A fitted model's guesses.

a-Ti₁₉As₂₅Se₅₆ (at.%) was studied in ML-r2SCAN with HSE06's shift (remark: a learned potential made the glass; this method failed a lab check), where its estimated Tauc gap equals 1.49 eV.
Within ML-r2SCAN with HSE06's shift, a-BaO–ZnO–SiO₂ (49 mol% BaO, 30 mol% ZnO, 21 mol% SiO₂) (remark: a learned potential made the glass; this method failed a lab check) is found to have an estimated Tauc gap of 3.97 eV.
a-Ge₄₀As₃₆Te₄Se₂₀ (at.%) was studied in ML-r2SCAN with HSE06's shift (remark: a learned potential made the glass; this method failed a lab check), where its estimated Tauc gap equals 0.58 eV.
a-Si₀.₄₁Al₀.₂Hf₀.₂Zr₀.₁₉O₀.₈₇N₀.₆₉ was studied in ML-r2SCAN with HSE06's shift (remark: a learned potential made the glass; this method failed a lab check), where its estimated Tauc gap equals 3.77 eV.